formula & method & electron barrier height [eV] \\
\hline
Sb(0001)/CaCO3(10−14) & ML-r2SCAN+rVV10 with HSE06 band edges & 4.0 \\
CuPd(110)/SrF2(111) & ML-r2SCAN+rVV10 with HSE06 band edges & 3.9 \\
Ir(001)/NaF(001) & ML-r2SCAN+rVV10 with HSE06 band edges & 4.9 \\
NiAl(110)/LiTaO3(11−20) & ML-r2SCAN+rVV10 with HSE06 band edges & 1.1 \\
La(001)/CaO(001) & ML-r2SCAN+rVV10 with HSE06 band edges & 1.1 \\
Mo(110)/diamond-structured C(110) & ML-r2SCAN+rVV10 with HSE06 band edges & 4.1 \\
Ti(0001)/α-cristobalite-structured SiO2(001) & ML-r2SCAN+rVV10 with HSE06 band edges & 2.7 \\
Fe(110)/LiTaO3(11−20) & ML-r2SCAN+rVV10 with HSE06 band edges & 1.3 \\